Estimates from a network trained on simulations for real and hypothetical materials:

[ML-r2SCAN+rVV10 shifted to the HSE06 gap] ScMgAlSe4 (Imma, No. 74): Δn (long-wavelength limit) = 0.04
[ML-r2SCAN+U shifted to the HSE06 gap] CaY2BaO6 (P21/c): Δn (long-wavelength limit) = 0.08
[ML-r2SCAN+rVV10 shifted to the HSE06 gap] GeBr2 (R-3m): Δn (long-wavelength limit) = 0.13
[ML-r2SCAN+rVV10 shifted to the HSE06 gap] CdH17C16O8F (P21): Δn (long-wavelength limit) = 0.3
[ML-r2SCAN+rVV10 shifted to the HSE06 gap] C16H10BrFO2 (P-1, No. 2): Δn (long-wavelength limit) = 0.5
[ML-r2SCAN+rVV10 shifted to the HSE06 gap] BiSbSe4 (P2_1, No. 4): Δn (long-wavelength limit) = 0.4
[ML-r2SCAN+rVV10 shifted to the HSE06 gap] K3Ce3ZrS8 (R-3m, No. 166): Δn (long-wavelength limit) = 0.17
[ML-r2SCAN shifted to the HSE06 gap] LiLa2Hf2Mg3P4N3 (C2/c, No. 15): Δn (long-wavelength limit) = 0.23
[ML-r2SCAN+rVV10 shifted to the HSE06 gap] Cs3Y2BiSe6 (C2/m, No. 12): Δn (long-wavelength limit) = 0.13
[ML-r2SCAN shifted to the HSE06 gap] CaTlOsF8 (Pm, No. 6): Δn (long-wavelength limit) = 0.019
[ML-r2SCAN shifted to the HSE06 gap] SrMn2PN (P-1, No. 2): Δn (long-wavelength limit) = 0.4
[ML-r2SCAN shifted to the HSE06 gap] Ag2HgSiSeS3 (Cm, No. 8): Δn (long-wavelength limit) = 0.13
[ML-r2SCAN+rVV10 shifted to the HSE06 gap] Cs3RuS3 (Cmcm): Δn (long-wavelength limit) = 0.3
[ML-r2SCAN+rVV10 shifted to the HSE06 gap] C12H10S4O6 (C2/c, No. 15): Δn (long-wavelength limit) = 0.7
[ML-r2SCAN+rVV10 shifted to the HSE06 gap] Sr2LuPaP4 (P2/m, No. 10): Δn (long-wavelength limit) = 0.3
[ML-r2SCAN+rVV10 shifted to the HSE06 gap] Ba6P2S3 (P-3m1): Δn (long-wavelength limit) = 0.04
[ML-r2SCAN+rVV10 shifted to the HSE06 gap] RbErCl4 (P2/c, No. 13): Δn (long-wavelength limit) = 0.026
[ML-r2SCAN shifted to the HSE06 gap] NaLi3Ca2Si4O12 (C2/m, No. 12): Δn (long-wavelength limit) = 0.013
[ML-r2SCAN+U shifted to the HSE06 gap] Ba2B(HP2O7)(P2O7) (P1, No. 1): Δn (long-wavelength limit) = 0.022
[ML-r2SCAN shifted to the HSE06 gap] K3BSe3O12 (P2_1/c, No. 14): Δn (long-wavelength limit) = 0.021
[ML-r2SCAN+rVV10 shifted to the HSE06 gap] C6H4O2PI (P-1): Δn (long-wavelength limit) = 0.3
[ML-r2SCAN shifted to the HSE06 gap] NaHg(OCN)3 (Pnma, No. 62): Δn (long-wavelength limit) = 0.4
[ML-r2SCAN shifted to the HSE06 gap with spin–orbit coupling] Fr2UO2Se2 (C2/m, No. 12): Δn (long-wavelength limit) = 0.4
[ML-r2SCAN+rVV10 shifted to the HSE06 gap] C4H16N10O6S (P-1): Δn (long-wavelength limit) = 0.24